Estimates, from a fitted model

For each compound: ML-estimated bulk modulus [gigapascals]; ML-estimated melting point [K]; ML-estimated thermal conductivity [W/(m K)]; ML-estimated hardness H [gigapascals]
ScGe2HO6: 84 1426 5.1 7.3
Y6TiMn3S14: 72 1680 1.85 3.5
MgSn2O5 (space group #63): 157 2041 8.8 8
V6Se: 166 1843 9.3 6.4
VOs0.3Ru0.7: 262 2069 18.9 4.7
Fe7.2Mn1.8Ge: 134 1421 11.8 5.6
Mg0.2Mn0.8Cr2O4: 198 2287 7.4 12
BaFe2Mg9: 43.1 913 5.8 2.5
Pd4O: 170 1310 19.3 2.5
O2B3: 94 1322 27.9 22
RbTi2CrO6: 110 1810 2.36 9
MoLi2P12: 61 1089 6.1 6.1
Gd3Al3TeBr2O17: 96 1435 2.33 6.0
Mg0.25In0.75Ni3C: 170 1365 11.5 6.6
Ni2Sn0.6Zr2.4: 136 1669 11.7 9
Ti3MnB2: 192 2110 32.0 19
Ho0.02Y0.98Cu: 71 1211 31.9 2.0
SrMgSi (space group #194): 46.4 1459 2.75 3.2
Ca2MgTi2O7: 154 1897 2.15 9